ML-r2SCAN gives CuGa3O2Se2 (P-4m2) an ε(0) of 12.5. ML-r2SCAN gives CsUO2(VO3)3 (R-3c) an ε(0) of 8.6. ML-r2SCAN and r2SCAN+rVV10 predicts that ordered BaSe0.5S0.5 (R-3m) has an ε(0) of 12.2. ML-r2SCAN and r2SCAN+rVV10 gives ZnInGaTe3O (P1) an ε(0) of 12.4.